Estimates for ideal, clean interfaces

ML-estimated r2SCAN+rVV10 gives a film of cubic indium monotelluride (100) on orthorhombic AlO2H(100) (remark: this method failed a lab check: work of separation) a work of separation (WoS) of 0.37 J/m^2.
ML-estimated r2SCAN+rVV10 gives R-3m Y2C(0001) on P-3m1 Ta2C(01-11) a work of separation (WoS) of 2.63 J/m^2.